# ML estimates

AlCu4Ni4Ta6Zn (space group P4/mmm) | ML-DFT-r2SCAN | states at the Fermi level 0.59 per eV per atom
Zn6SiSn2 (space group C2/m) | ML-DFT-r2SCAN | states at the Fermi level 0.26 per eV per atom